Estimated by a model fitted to DFT

ML-r2SCAN+rVV10 run on P6/mmm TaB2(10-11) on Fm-3m Ni(100) finished: work per unit area to separate the interface into two free surfaces = 4.11 J/m2
ML-r2SCAN+rVV10 run on Ni (001) coating on Ta₂C (0001) (remark: this method has passed no lab check, and failed one on pairs that react) finished: reversible work per unit area to separate the interface into two free surfaces = 5.67 J/m2
ML-r2SCAN+rVV10 run on cubic NaCl (100) with a tetragonal Sn (100) overlayer (remark: this method failed a lab check: work of separation) finished: work per unit area to separate the interface into two free surfaces = 0.25 J/m2
ML-r2SCAN+rVV10 run on tetragonal AgGaS₂ (101) with a cubic AlP (110) overlayer finished: work per unit area to separate the interface into two free surfaces = 0.9 J/m2
ML-r2SCAN+rVV10 run on Ce (111) coating on SrF₂ (110) (remark: this method failed a lab check: a work of adhesion's change between two substrates) finished: reversible work per unit area to separate the interface into two free surfaces = 0.8 J/m2
ML-r2SCAN+rVV10 run on ReO3-type UO₃ (110) with a hexagonal BN (0001) overlayer finished: work per unit area to separate the interface into two free surfaces = 0.29 J/m2
ML-r2SCAN+rVV10 run on orthorhombic LaLuO₃ (001) with a cubic LuPd (110) overlayer (remark: this method failed a lab check: work of separation) finished: work per unit area to separate the interface into two free surfaces = 2.15 J/m2
ML-r2SCAN+rVV10 run on cubic RuSe₂ (100) with a rhombohedral NiS (11-20) overlayer (remark: this method failed a lab check: work of separation) finished: work per unit area to separate the interface into two free surfaces = 0.89 J/m2